Surrogate-model predictions

With estimated HSE06, we obtain for substitutional P on the Si site immediately neighbouring the Na_i defect in c-Si (remark: shallow levels aren't counted) an energy of the +2/0 transition below the conduction band bottom of 0.3 eV.